Compound; Symmetry; System; Functional; Remark; Result
Ag2CdGeTeSe3; Cm; F on Se's site, in the growth that favours it most; ML-r²SCAN+rVV10 with HSE06 band edges; further charges may be stable; formation energy with Fermi level in mid gap 1.17 eV
Mg3Al2N4; C2/c; interstitial H; an ML model of the study of a defect (r²SCAN, against HSE06's band edges, with one trapped carrier's self-interaction removed); further charges may be stable; defect's formation energy in mid-gap, under the growth that favours it 1.10 eV
rhombohedral KLuS2; R-3m; Vac_S, under the most favorable growth conditions for the defect; ML-r²SCAN+rVV10 with HSE06 band edges; further charges may be stable; formation energy with Fermi level in mid gap -0.01 eV
tetragonal Th2O2TeS; P4/nmm; H_i; an ML model of the study of a defect (r²SCAN+rVV10, against HSE06's band edges); further charges may be stable; defect's formation energy in mid-gap, under the growth that favours it 1.58 eV